Compound; Functional; Remark; Valence offset (film less substrate) [eV]
cubic Sr3BiN (110) grown on orthorhombic FeSe2 (010); ML-r²SCAN+rVV10 with HSE06 band edges; -; 0.8
Fd-3m ZnAl2O4(111) on Fd-3m Ca2Ta2O7(100); ML-r²SCAN+rVV10 with HSE06 band edges; -; -1.5
cubic BaTe (100) grown on cubic BaSnO3 (110); ML-r²SCAN+rVV10 with HSE06 band edges; -; 2.5
orthorhombic Bi2SiO5 (100) grown on TiO2 (100) (P42/mnm); ML-r²SCAN+rVV10 with HSE06 band edges; -; -0.4
cubic Dy2O3 (110) grown on rhombohedral Ga2O3 (0001); ML-r²SCAN+rVV10 with HSE06 band edges; 4f levels left out; 0.4
tetragonal ZrSiO4 (110) grown on rhombohedral LiCoO2 (0001); ML-r²SCAN+rVV10 with HSE06 band edges; -; -4.0
rhombohedral Ba2NF (10-14) grown on cubic NbFeSb (110); ML-r²SCAN+rVV10 with HSE06 band edges; -; -0.9
cubic RbCl (100) grown on orthorhombic InI (010); ML-r²SCAN+rVV10 with HSE06 band edges; -; -2.9
orthorhombic GeSe (100) grown on cubic BAs (110); ML-r²SCAN+rVV10 with HSE06 band edges; -; -0.3
R-3m RbHoSe2(0001) on Pbam PbZrO3(100); ML-r²SCAN+rVV10 with HSE06 band edges; 4f levels left out; 1.2
Pnma CaTiO3(001) on P-4m2 AlGaAs2(001) [zincblende (100)]; ML-r²SCAN+rVV10 with HSE06 band edges; -; -3.4
trigonal MgBr2 (0001) grown on orthorhombic GeS (100); ML-r²SCAN+rVV10 with HSE06 band edges; -; -2.8
hexagonal CdSe (10-10) grown on cubic CaF2 (111); ML-r²SCAN+rVV10 with HSE06 band edges; -; 4.1
R-3m RbHoS2(0001) on P213 RuSi(100); ML-r²SCAN+rVV10 with HSE06 band edges; 4f levels left out; 0.1
tetragonal SrZnF4 (001) grown on orthorhombic BeSiN2 (010); ML-r²SCAN+rVV10 with HSE06 band edges; -; -3.1
I-42d CuAlS2(110) on Cmc21 Si2N2O(110); ML-r²SCAN+rVV10 with HSE06 band edges; -; 1.6
cubic GaAs (100) grown on cubic LaN (100); ML-r²SCAN+rVV10 with HSE06 band edges; -; 0.9
tetragonal NbBO4 (100) grown on cubic KMgF3 (100); ML-r²SCAN+rVV10 with HSE06 band edges; -; 1.8
tetragonal MgGeAs2 (101) grown on orthorhombic Ag2SO4 (001), fit 2; ML-r²SCAN+rVV10 with HSE06 band edges; -; 1.7
tetragonal CaMoO4 (001) grown on rhombohedral B6O (10-11); ML-r²SCAN+rVV10 with HSE06 band edges; -; -3.1
P-4m2 InGaP2(001) [zincblende (100)] on R-3m Ba3As2O8(01-12); ML-r²SCAN+rVV10 with HSE06 band edges; -; 3.8
monoclinic PbTi3O7 (100) grown on monoclinic Y2SiO5 (20-1); ML-r²SCAN+rVV10 with HSE06 band edges; -; 1.0
cubic LiBr (110) grown on rhombohedral Ba3As2O8 (01-12); ML-r²SCAN+rVV10 with HSE06 band edges; -; 1.1
tetragonal Ca4Bi2O (001) grown on cubic Ca3PN (110); ML-r²SCAN+rVV10 with HSE06 band edges; -; 0.1